Surrogate-model predictions

Calculations on tetragonal TlInTe2 (110) on monoclinic As2S3 (010) with ML-r2SCAN+rVV10 yield a work of separation of 0.28 J/m². Calculations on Fm-3m Ni(100) on P21212 Pd7Se4(010) with ML-r2SCAN+rVV10 yield a work of separation of 2.9 J/m². Calculations on tetragonal HfH2 (101) on C15 YNi2 (110) with ML-r2SCAN+rVV10 yield a work of separation of 3.04 J/m². With ML-r2SCAN+rVV10, we obtain for F-43m NbFeSb(100) on Pm-3m BaZrO3(100) a work of separation of 1.54 J/m². Calculations on cubic Ir (110) on tetragonal TiGa3 (112) with ML-r2SCAN+rVV10 yield a work of separation of 4.61 J/m². With ML-r2SCAN+rVV10, we obtain for hexagonal Ru (0001) on A15 Nb3Au (100) a work of separation of 4.94 J/m². Calculations on hexagonal Ti5Si3 (0001) on tetragonal Hf3Ge2 (110) with ML-r2SCAN+rVV10 yield a work of separation of 3.49 J/m². With ML-r2SCAN+rVV10, we obtain for trirutile MgTa2O6 (100) on orthorhombic Na2PtO2 (010) a work of separation of 0.85 J/m². Calculations on Pm-3m SrMg(110) on P4/nmm NdOCl(001) with ML-r2SCAN+rVV10 (remark: this method failed a lab check: work of separation) yield a work of separation of 0.44 J/m². Calculations on anti-Ruddlesden–Popper Ca4Bi2O (001) on cubic Cs2PtCl6 (100) with ML-r2SCAN+rVV10 yield a work of separation of 0.23 J/m². Calculations on hexagonal TaB2 (0001) on hexagonal MgB2 (10-10) with ML-r2SCAN+rVV10 yield a work of separation of 5.55 J/m². With ML-r2SCAN+rVV10, we obtain for P21/m Nb2Se3(10-1) on Pbca HfO2(001) (remark: this method failed a lab check: work of separation) a work of separation of 0.45 J/m². With ML-r2SCAN+rVV10, we obtain for Ruddlesden-Popper Ba2ZrS4 (101) on cubic RbBr (100) a work of separation of 0.3 J/m². With ML-r2SCAN+rVV10, we obtain for cubic V3Sb (110) on fcc Rh (111) a work of separation of 6.03 J/m². Calculations on fcc Rh (111) on L12 CuAu3 (100) with ML-r2SCAN+rVV10 yield a work of separation of 3.56 J/m². With ML-r2SCAN+rVV10, we obtain for tetragonal HfSiS (001) on tetragonal Ta5Ge3 (110) a work of separation of 1.98 J/m². With ML-r2SCAN+rVV10, we obtain for rhombohedral NaHF2 (01-12) on tetragonal SnO2 (100) a work of separation of 1.23 J/m². Calculations on fcc Co (100) on antiperovskite Ti3InN (111) with ML-r2SCAN+rVV10 yield a work of separation of 4.65 J/m². With ML-r2SCAN+rVV10, we obtain for cubic LaRu2 (110) on tetragonal CuGaS2 (110) (remark: this method failed a lab check: work of separation) a work of separation of 2.26 J/m². With ML-r2SCAN+rVV10, we obtain for orthorhombic ZrTe5 (010) on hexagonal Be (0001) a work of separation of 0.31 J/m². Calculations on pyrite-type PtAs2 (110) on hexagonal AlN (11-20) with ML-r2SCAN+rVV10 yield a work of separation of 1.22 J/m². Calculations on the TaN-terminated Ta2N (−12−11)/Sc (0001) interface with ML-r2SCAN+rVV10 (remark: this method has passed no lab check, and failed one on pairs that react) yield a work of separation of 3.72 J/m². With ML-r2SCAN+rVV10, we obtain for cubic Sc3InN (111) on bcc Ta (100) a work of separation of 3.09 J/m². Calculations on AlB2-type ThNi2 (10-10) on tetragonal BiOCl (001) with ML-r2SCAN+rVV10 (remark: this method failed a lab check: work of separation) yield a work of separation of 0.98 J/m². Calculations on orthorhombic IrSi (011) on CsCl-type LiTl (100) with ML-r2SCAN+rVV10 yield a work of separation of 2.13 J/m². Calculations on Pbam Bi2Al4O9(001) on P42/nmc Zn3P2(001) with ML-r2SCAN+rVV10 yield a work of separation of 0.71 J/m². With ML-r2SCAN+rVV10, we obtain for orthorhombic TiGe2 (010) on γ′-Cu3Al (001) a work of separation of 2.27 J/m². Calculations on the W2C (111)/In (101) interface with ML-r2SCAN+rVV10 (remark: this method has passed no lab check, and failed one on pairs that react) yield a work of separation of 2.35 J/m². Calculations on fcc Co (100) on orthorhombic BaNb2O6 (010) with ML-r2SCAN+rVV10 (remark: this method failed a lab check: work of separation) yield a work of separation of 0.8 J/m². With ML-r2SCAN+rVV10, we obtain for pyrite-type PdAs2 (110) on hexagonal WSe2 (0001) (remark: this method failed a lab check: work of separation) a work of separation of 0.35 J/m². Calculations on β-Mn-type Mo3Al2C (100) on rock-salt InTe (100) with ML-r2SCAN+rVV10 yield a work of separation of 1.81 J/m². Calculations on B2 VTc (111) on trigonal GeO2 (10-10) with ML-r2SCAN+rVV10 (remark: this method failed a lab check: work of separation) yield a work of separation of 3.62 J/m².